Surrogate-model predictions

quartz (SiO2) (space group P3221), interstitial C next to interstitial Li by surrogate HSE06 -> binding energy of the +1 complex 0.49 eV
monoclinic ZrO2, nearest-neighbor pair of a Cu atom at an interstitial site and Te at an O site by surrogate HSE06 (remark: shallow levels aren't counted) -> (+4/+2) level measured from the valence band maximum 1.48 eV
monoclinic HfO2, nearest-neighbor pair of a Cr interstitial and Ba in place of one Hf atom by estimated HSE06 -> fixed-charge binding energy for Ba_Hf(0) + Cr_i(+4) → Ba_Hf–Cr_i(+4) 0.3 eV
Ta (space group Im-3m), diffusing F interstitials, bcc by ML-r2SCAN -> migration enthalpy 0.87 eV
β-Ga2O3, Fe_Ga-Na_Ga pair by ML-predicted HSE06 -> energy gain upon Fe_Ga(+1) + Na_Ga(+1) → Fe_Ga–Na_Ga(+2) 0.2 eV
wurtzite GaN, Mn at a site normally held by Ga as a nearest neighbour of Na on the Ga sublattice by ML-HSE06 -> binding energy (attraction positive) for Mn_Ga(0) + Na_Ga(-1) → Mn_Ga–Na_Ga(-1) 1.15 eV
Cu2O (space group Pn-3m), nearest-neighbour configuration of a single O vacancy and a single Hf atom replacing Cu by estimated HSE06 (remark: shallow levels aren't counted) -> 0/-1 thermodynamic level below the CBM 0.14 eV
anatase TiO2, I_O with a neighbouring V_O [+3] by ML-r2SCAN -> migration barrier 2.22 eV
wurtzite AlN (space group P63mc), complex of the Ni_i defect and the B-on-Al substitution at nearest-neighbour separation by estimated HSE06 (remark: shallow levels aren't counted) -> -1/-2 transition level relative to the CBM (downward) 0.01 eV
bixbyite In2O3, Mg on the In sublattice paired with Be occupying one In site at nearest-neighbour distance by ML-predicted HSE06 -> binding energy when E_F lies at the host's own trapped hole's level 0.83 eV
wurtzite ZnO, Ag on Zn's site next to C on O's site by ML-HSE06 (remark: shallow levels aren't counted) -> +5/+3 level, VBM-referenced 0.19 eV
bixbyite Sc2O3, single W atom replacing Sc adjacent to a vacant O site by surrogate HSE06 -> reaction energy gain for W_Sc(0) + v_O(0) → W_Sc–v_O(0) 1.09 eV
3C-SiC, first-neighbour pair formed by Be at a site normally held by Si and a single Ge atom replacing Si by ML-HSE06 -> complex binding energy for total charge 0 -0.04 eV
rhombohedral LaAlO3 (space group R-3c), B_Al-Zn_La pair by estimated HSE06 -> binding energy associated with B_Al(+1) + Zn_La(+1) → B_Al–Zn_La(+2) 0.57 eV
α-Al2O3, Li on the Al sublattice directly beside a single Zn atom replacing Al by ML-predicted HSE06 -> binding energy (positive if they attract) (Li_Al(0) + Zn_Al(0) → Li_Al–Zn_Al(0)) 0.54 eV
zinc-blende GaAs, Ta atom at an interstitial site with charge +1 by ML-predicted r2SCAN -> migration barrier 1.64 eV
HfZrO4 (space group Pc), Hf vacancy next to La occupying one Zr site, an ordered alloy by ML-HSE06 (remark: shallow levels aren't counted) -> -2/-3 thermodynamic level (from VBM) 1.96 eV
SnO (space group P4/nmm), K migration by the interstitial mechanism, tetragonal, charge +1 by ML-HSE06 -> migration barrier 0.48 eV
silicon, interstitial Co next to interstitial Fe by ML-HSE06 (remark: shallow levels aren't counted) -> ε(+1/0) − E_V 1.02 eV
zinc-blende InP (space group F-43m), substitutional As on the P site adjacent to F on the P sublattice by surrogate HSE06 -> binding energy (positive if they attract) (As_P(0) + F_P(0) → As_P–F_P(0)) 0.4 eV
InGaZnO4 (space group P2/m), Se at an O site paired with a Sn_Ga substitution, an ordered alloy by ML-estimated HSE06 (remark: shallow levels aren't counted) -> E(+3/+2) − E_VBM 0.32 eV
zinc-blende GaP, F-on-P substitution directly beside a single Mg atom replacing Ga by surrogate HSE06 -> complex binding energy, F_P(+2) + Mg_Ga(-1) → F_P–Mg_Ga(+1) 1.65 eV
hexagonal La2O3, Fe substituting for La and Sr on the La sublattice side by side by ML-predicted HSE06 -> charge-conserving binding energy for Fe_La(+1) + Sr_La(0) → Fe_La–Sr_La(+1) 0.54 eV
YOF, Sn atom at an interstitial site [0], rhombohedral by surrogate r2SCAN -> migration enthalpy 1.49 eV